Estimates for ideal, clean interfaces

formula & theory & remark & work of separation [J/m^2] \\
\hline
P4/mbm Nb3Si2(110) on R-3m BaGeF6(01-12) & ML-estimated r2SCAN+rVV10 & this method failed a lab check: work of separation & 1.33 \\